Estimated by a model fitted to DFT

Crystal, Functional, Remark, Ideal work of separation [J/m²]
MoSi2-type OsAl2(001) grown on tetragonal ZnF2(100), surrogate r2SCAN+rVV10, -, 2.1
cubic RuAl(110) grown on orthorhombic ScAlO3(100), surrogate r2SCAN+rVV10, this method failed a lab check: work of separation, 1.7
I4/mcm W5Si3(110) on I4/mmm HfH2(101), surrogate r2SCAN+rVV10, -, 3.3
trigonal TiSe2(0001) grown on orthorhombic Ru2Si(010), surrogate r2SCAN+rVV10, -, 1.3
hexagonal Zr5Si3(10-10) grown on perovskite CaSnO3(100), surrogate r2SCAN+rVV10, this method failed a lab check: work of separation, 3.6
cubic PdCu3(100) grown on orthorhombic Nb5B6(010), surrogate r2SCAN+rVV10, -, 4
AuCu3-type TmIn3(110) grown on cubic GaP(110), surrogate r2SCAN+rVV10, this method failed a lab check: work of separation, 1.4
ε-GaSe(0001) grown on anti-Ruddlesden–Popper Ca4Bi2O(001), surrogate r2SCAN+rVV10, -, 0.3
hexagonal NbSi2(0001) grown on hexagonal SrCuAs(11-20), surrogate r2SCAN+rVV10, this method failed a lab check: work of separation, 2
rhombohedral Ni3Se2(10-11) grown on orthorhombic Ba3P4(110), surrogate r2SCAN+rVV10, this method failed a lab check: work of separation, 0.9
rhombohedral NiCl2(0001) grown on PuBr3-type DyCl3(010), surrogate r2SCAN+rVV10, -, 0.2
rhombohedral Ti2O3(01-12) grown on hexagonal TiB2(0001), surrogate r2SCAN+rVV10, -, 3.3
orthorhombic CaAg(010) grown on hexagonal Zn(0001), surrogate r2SCAN+rVV10, -, 1.5
hexagonal LiO(10-12) grown on trigonal SrMg2N2(0001), surrogate r2SCAN+rVV10, -, 1.5
Pm-3m SrTiO3(110) on Pnma SrSnO3(010), surrogate r2SCAN+rVV10, -, 1.3
cubic Ir(100) grown on cubic CeO2(110), surrogate r2SCAN+rVV10, this method failed a lab check: work of separation, 2
Fm-3m LaSe(100) on Fm-3m Cu(100), surrogate r2SCAN+rVV10, -, 1.7
rhombohedral Pt2Te3(0001) grown on cubic C(110), surrogate r2SCAN+rVV10, this method failed a lab check: work of separation, 1.6
film of Ca(111) on B-terminated YB2(0001), surrogate r2SCAN+rVV10, "this method has passed no lab check, and failed one on pairs that react", 3.8
tetragonal Ba2ZrO4(001) grown on cubic TiCoSb(110), surrogate r2SCAN+rVV10, -, 0.8
Ag(001) on WO2(100) (tugarinovite structure), surrogate r2SCAN+rVV10, "this method has passed no lab check, and failed one on pairs that react", 1.2
hexagonal V2AlC(0001) grown on antifluorite K2S(111), surrogate r2SCAN+rVV10, this method failed a lab check: work of separation, 0.5
Fm-3m HoS(100) on Ibam V6Si5(010), surrogate r2SCAN+rVV10, -, 2.1
trigonal CdAs2O6(10-10) grown on monoclinic ZnSiO3(110), surrogate r2SCAN+rVV10, -, 0.9